# Predictions of a model fitted to DFT for known or invented materials (not simulated directly)

Within ML-r2SCAN, quasi-harmonic to first order, LaAlSi2 in P-6m2 is found to have a r2SCAN-calculated average linear thermal expansivity at T = 300 K of 12.6 ppm/°C.